# Estimates from a network trained on simulations for real and hypothetical materials

* C11H11BrO3 [P21]: ML-r2SCAN+rVV10 shifted to the HSE06 gap Abbe value 25.7
* Ca9H29C24N11 [P4/nbm]: ML-HSE06 estimated band gap with SOC 3.68 eV